compound; functional; remark; E_form [eV/atom]
amorphous Ga-La-O-N (cation ratio Ga:La = 69:31, N/(N+O) = 0.22); ML-r2SCAN+rVV10; a learned potential made the glass; -2.22